None of the values below was calculated or measured; each is a machine-learned estimate of what the named method would yield. Some random noise has been added.

The estimated HSE06 prediction for the pairing energy (neutral pair from neutral constituents, positive if bound) of phosphorus-site tellurium paired with gallium-site molybdenum in gallium phosphide is 0.7 eV.
For a vacancy of Ga next to interstitial Pt in zinc-blende GaAs (F-43m), the pairing energy (neutral defects, > 0 is attractive) at the estimated HSE06 level of theory is about 3.53 eV.
Estimated HSE06 E_bind (neutral defects, positive means attraction) for interstitial Pt next to interstitial Pt in beta-Si3N4 (P63/m): about 1.8 eV.
Next is the Zr<sub>i</sub>–W<sub>i</sub> pair in CuAu-I ordered In<sub>0.5</sub>Ga<sub>0.5</sub>As (long-range-ordered alloy), where estimated HSE06 puts the binding energy of the complex (neutral defects, isolated defects minus complex) at 1.85 eV.
Question: For N on O's site next to Se on O's site in bixbyite In2O3 (Ia-3), what is the binding energy (positive if they attract) (between neutral defects) in estimated HSE06? Answer: 0.9 eV.
The estimated HSE06 result for the pair binding energy (energy cost of separating the pair) for neutral defects of a vacancy of O next to interstitial S in Cu2O (Pn-3m) is about 3.49 eV.
Next is a complex of a Bi-on-O substitution and a P-on-Al substitution in rhombohedral perovskite lanthanum aluminate, where estimated HSE06 puts the binding energy (positive if they attract) (between neutral defects) at about 3.9 eV.
If you need the Eb for neutral pair from neutral constituents (energy cost of separating the pair) for a molybdenum–zinc defect pair (Mo_C–Zn_C) in cubic C (Fd-3m), estimated HSE06 gives about 2.43 eV.
The estimated HSE06 result for the binding energy for neutral defects (isolated defects minus complex) of a defect pair of Br replacing O and a Zr self-interstitial in ZrSiO4 (I41/amd) is -1.4 eV.
With the estimated HSE06 functional, the binding energy for an extra Au atom on the monolayer paired with a single Hf adatom at nearest-neighbour distance in 1L WSe2 (remark: all defects neutral) works out to 2.1 eV.
The estimated HSE06 number for the binding energy (positive if they attract) (between neutral defects) of interstitial N complexed with interstitial vanadium in wurtzite BeO is 6.30 eV.
For the Li_i-Zn_i complex in rhombohedral perovskite lanthanum aluminium oxide, the pair binding energy for neutral defects (isolated defects minus complex) at the estimated HSE06 level of theory is 0.8 eV.
We consider an interstitial hydrogen atom adjacent to an interstitial sulfur atom in wurtzite BeO (No. 186), for which the estimated HSE06 association energy (energy cost of separating the pair) for neutral pair from neutral constituents is 4.9 eV.
Going by estimated HSE06, the pairing energy (neutral pair from neutral constituents, positive if bound) for a nearest-neighbor Vac_O–Ba_Be pair in bromellite (BeO) should be 4.6 eV.
The table lists the estimated HSE06 Eb for neutral pair from neutral constituents (> 0 is attractive) for H on As's site next to Zr on B's site in cubic BAs (F-43m) as 4.5 eV.
Using estimated HSE06, we find that the pair binding energy for neutral defects (positive if bound) for a defect pair of a platinum dopant on a zirconium site and an yttrium dopant on a hafnium site (PtZr–YHf) in HfZrO4 (Pc, monoclinic, ordered mixed crystal) is 0.82 eV.
We report the estimated HSE06 pairwise binding energy for an added Ag atom on top of the layer directly beside the Si-on-W substitution in 1L WSe2 (remark: all defects neutral) as about 1.8 eV.
Turning to a Na–Mo defect pair (Na_i–Mo_Ti) in rutile titanium(IV) oxide, the estimated HSE06 binding energy (positive if they attract) (between neutral defects) amounts to 2.2 eV.
